Estimated by a model fitted to DFT

YB12 (111)/SrSb2O6 (11-20) interface by ML-predicted r2SCAN+rVV10 (remark: this method failed a lab check: work of separation) -> work of separation per unit area 2.88 J m⁻²
Sc5Si3 (0001)/HfSe2 (0001) interface by ML-predicted r2SCAN+rVV10 (remark: this method failed a lab check: work of separation) -> work of separation per unit area 1.53 J m⁻²
P6222 NbSi2(0001) on Fm-3m Al(100) by ML-predicted r2SCAN+rVV10 -> work of separation per unit area 2.72 J m⁻²
tugarinovite-type MoO2 (−101) with an AgMg (110) overlayer by ML-predicted r2SCAN+rVV10 (remark: this method has passed no lab check, and failed one on pairs that react) -> interface separation energy 1.76 J m⁻²
LuPd (110)/Zn2SnO4 (010) [spinel (110)] interface by ML-predicted r2SCAN+rVV10 (remark: this method failed a lab check: work of separation) -> work of separation per unit area 4.19 J m⁻²
BiPO4 (10-10)/CdO (100) interface by ML-predicted r2SCAN+rVV10 -> work of separation per unit area 0.92 J m⁻²
SrMg2Bi2 (0001)/CsF (110) interface by ML-predicted r2SCAN+rVV10 -> work of separation per unit area 0.77 J m⁻²
K2PdCl6 (111)/NaYS2 (0001) interface by ML-predicted r2SCAN+rVV10 -> work of separation per unit area 0.53 J m⁻²
Au (111)/Co2MnSn (100) interface by ML-predicted r2SCAN+rVV10 -> work of separation per unit area 3.11 J m⁻²
ErAs (100)/KH (110) interface by ML-predicted r2SCAN+rVV10 (remark: this method failed a lab check: work of separation) -> work of separation per unit area 0.58 J m⁻²
Mg (10-10)/Ba2TiO4 (010) interface by ML-predicted r2SCAN+rVV10 (remark: this method failed a lab check: work of separation) -> work of separation per unit area 0.72 J m⁻²
ScS (100)/ScPt (110) interface by ML-predicted r2SCAN+rVV10 -> work of separation per unit area 1.31 J m⁻²